Machine-learning estimates, not calculations

compound & system & functional & remark & result \\
\hline
α-Al2O3 & Ag on the Al sublattice and the In_Al substitutional defect side by side & estimated HSE06 & shallow levels aren't counted & position of the +2/+1 level above the VBM 0.08 eV \\
3C-SiC & complex of Fe substituting for Si and a Pt_Si substitution & surrogate HSE06 & shallow levels aren't counted & ε(-1/-2) referenced to the valence band edge 2.16 eV \\